In place of calculations or measurements, all entries below give a machine-learned model's estimate of what the named method would yield. Some random noise has been added.

As for the Eu/Si(001) heterointerface hosting the Nb_i defect (remark: an idealized interface), the segregation energy (negative when the best interface site is more stable than a site inside the semiconductor) with surrogate r2SCAN comes out at -4.1 eV.
Here the bulk-to-interface transfer energy (dopant energy at the best interface site minus that in the semiconductor) for a single Hf interstitial at an interface site in the Ru/SiGe(001) stack (remark: an idealized interface) is given by surrogate r2SCAN as about -3.85 eV.
At the surrogate r2SCAN level, the bulk-to-interface segregation energy for the amorphous Al2Hf2O7/Si(001) heterointerface hosting an interstitial Ta atom (remark: an idealized interface; a learned potential made the glass) is -0.40 eV.
Note that the surrogate r2SCAN segregation energy per atom (most stable interface position minus a position inside the semiconductor) for a single Mn interstitial at the interface of NiSi2 on Ge(111) (remark: an idealized interface) is -3.6 eV.
In the surrogate r2SCAN description of an interface between Cd and Si(111) containing the B_Si substitutional defect (remark: an idealized interface), the best-site segregation energy is -0.14 eV.
If you need the solute segregation energy (energy with the dopant at its preferred interface site less that with it in the semiconductor) for amorphous HfO1.22N0.52 on SiGe(001) with one Nb atom in an interstitial position at the interface (remark: an idealized interface; a learned potential made the glass), surrogate r2SCAN gives -1.6 eV.
For N at an interstitial site at the interface of Si(111) with an overlayer of ZrGe (remark: an idealized interface), the bulk-to-interface segregation energy at the surrogate r2SCAN level of theory is -1.6 eV.
The surrogate r2SCAN value of the minimum segregation energy (interface minus semiconductor interior, at the most favourable site) for the Al_i defect at an interface site in the Y3Si5/SiGe(110) stack (remark: an idealized interface) is -2.7 eV.
The predicted segregation energy (dopant energy at the best interface site minus that inside the semiconductor) for Al substituting for Si at the junction of WB2 and Si(111) (remark: an idealized interface), using surrogate r2SCAN, is about -1.6 eV.
If surrogate r2SCAN is used for an interface between amorphous Al0.5Ca0.5O0.91N0.23 and Si3Ge(001) containing an interstitial F atom (remark: an idealized interface; a learned potential made the glass), the resulting segregation energy per dopant atom is -2.9 eV.
The predicted segregation energy per dopant atom for Al at a site normally held by Si at the interface between Ti3Pt5 and Si(110) (remark: an idealized interface), using surrogate r2SCAN, is about -1.82 eV.
